Estimates, from a fitted model

# ML-estimated shear modulus G [GPa]
CaLiF3 | 44.1
Mo5BeB2 (I4/mcm) | 158
FeCr(BO3)2 | 98
TaVPt | 98
Cr2AlN | 103
Al8Ge3N4 | 63
KSrF3 | 22.8
InN3O9 (I-43d) | 8.3
Ce2Mg3Cu9As7 | 39.4
Bi5Pd2 | 16.3
BiO | 29.5
Ca0.12Mn2.43Al1.98Fe0.47Ge0.45Si2.55O12 | 94
Be3N4 | 99
YbLiGe2O6 | 51
BaH2S2 | 10.4
Bi3Se2PO11 | 26.9
Rb3Li3Cr3W2O18 | 15.0
Y7N8 | 119
MgNi2Sb2Mo | 57
Mg0.982Mo0.018O2Na2 | 41.9
Gd3Ge13Ni4 (Pm-3n) | 55
Rh0.95S0.05C0.98 | 94
Zr2AlN | 99
Mg2.85Mn0.15Sb2 | 17.1